Machine-learning estimates, not calculations

## 4H-SiC [P63mc, no. 186], complex formed by phosphorus on the silicon site and interstitial lithium
ML-predicted HSE06 results
complex binding energy (isolated defects minus complex) for (P_Si-Li_i)⁰ formed from P_Si⁺¹ + Li_i⁻¹: 0.97 eV